Output of a DFT surrogate (not calculations).

SrBi2O4(100)/CoGa(110) junction
functional: ML-r2SCAN+rVV10
remark: this method failed a lab check
work of separation W_sep: 0.65 J/m²

YPO4(100)/Zn2SnO4(010) [spinel (110)] junction
functional: ML-r2SCAN+rVV10
remark: this method failed a lab check
work of separation W_sep: 1.39 J/m²

Ti3Al(0001)/ZnTe(111)A junction, fit 4
functional: ML-r2SCAN+rVV10
remark: this method failed a lab check
work of separation W_sep: 1.85 J/m²

TaSi2(0001)/La2Si2O7(011) junction
functional: ML-r2SCAN+rVV10
remark: this method failed a lab check
work of separation W_sep: 1.04 J/m²